Predictions of a model fitted to DFT for materials that may not exist

In0.625Al0.25Ga0.125As–In0.25Al0.75As0.1875Sb0.8125 heterointerface, (001) orientation, at the in-plane lattice constant of InP by ML-HSE06 + spin-orbit coupling (remark: this method failed a lab check) → conduction band discontinuity ΔEc (positive if higher in the second layer) 0.72 eV